Machine-learning estimates, not calculations

Crystal & System & Theory & Energy gain upon F_O(-1) + C_i(-2) + 2 e⁻ → F_O–C_i(-5) [eV] \\
\hline
polar orthorhombic HfO2 & F replacing an O atom paired with a C_i interstitial & estimated HSE06 & 1.44 \\